LaPdSi is characterized by a room-temperature ML-estimated electrical resistivity ρ of 171 μΩ·cm.
material=Sb2Rh3, property=ML-estimated specific resistance, value=40 μΩ cm
Lab notebook, p. 12: ZrPdGe, ML-estimated resistivity = 282 μΩ cm
Li17Ag3Ge6 — ML-estimated electrical resistivity ρ: 49 μΩ cm